Approximate values from a learned model for possibly hypothetical materials

With ML-r²SCAN, we obtain for Sr₁₀CaSi₁₄Au₃ (P3̄m1) a bulk modulus B of 57 GPa.
Calculations on Er₈Hf₄Cu₇Ni (P3̄m1) with ML-r²SCAN yield a bulk modulus B of 85 GPa.
Calculations on La₂RhPd₃As₄ (P4mm) with ML-r²SCAN yield a bulk modulus B of 118 GPa.
Calculations on Na₂MnSe₃ (C2/m) with ML-r²SCAN yield a bulk modulus B of 39.2 GPa.
Calculations on ZrPdAs (I4/mmm) with ML-r²SCAN yield a bulk modulus B of 155 GPa.
Calculations on SrTiMo(CO₄)₃ (R3c) with ML-r²SCAN+U yield a bulk modulus B of 79 GPa.
Calculations on HoNdS₃ (Pnma) with ML-r²SCAN yield a bulk modulus B of 80 GPa.
With ML-r²SCAN+rVV10, we obtain for CuGe2MoP4 (P4/m) a bulk modulus B of 108 GPa.